Rough figures, taken from calculations and perturbed at random

At the approximate HSE06 level, Pt on Si's site next to Se on Si's site in silicon shows a binding energy associated with Pt_Si(0) + Se_Si(+2) → Pt_Si–Se_Si(+2) of 0.69 eV.

According to approximate HSE06, a single Ta atom replacing Hf directly beside the Si_Hf substitutional defect in m-HfO2 has a complex binding energy for total charge +1 of 0.27 eV.

At the approximate HSE06 level, the V_In defect adjacent to Cd occupying one In site in zinc-blende InP (F-43m) (remark: Cd_In–v_In(0) can rearrange into a lower defect; the host may rearrange around Cd_In–v_In(0); Cd_In–v_In can rearrange into a lower defect; v_In(0) can rearrange into a lower defect; the host may rearrange around v_In(0); v_In can rearrange into a lower defect) shows a neutral binding energy of 1.72 eV.

At the approximate HSE06 level, the V_O defect next to Sn occupying one In site in crystalline InGaZnO4, with Ga and Zn ordered in rows shows a binding energy (positive if they attract) (Sn_In(+1) + v_O(+2) → Sn_In–v_O(+3)) of -1 eV.

At the approximate HSE06 level, Hf on Al's site next to a vacancy of O in α-Al2O3 shows a defect-pair binding energy for Hf_Al(-1) + v_O(0) → Hf_Al–v_O(-1) of 2.96 eV.

According to approximate HSE06, Hf on Ge's site next to P on Ge's site in alpha-quartz GeO2 (P3121) has a binding energy for Hf_Ge(0) + P_Ge(+1) → Hf_Ge–P_Ge(+1) of 0.77 eV.

At the approximate HSE06 level, a B atom occupying a Ga site paired with Mn at a Ga site in wurtzite GaN (P63mc) shows an energy of the +2/+1 transition above the valence band top of 0.18 eV.

At the approximate HSE06 level, Sr occupying one Hf site and Al occupying one Zr site on neighbouring sites in HfZrO4 (Pc) (an ordered alloy) (remark: the host may rearrange around Al_Zr–Sr_Hf(0)) shows a neutral complex dissociation energy of 0.96 eV.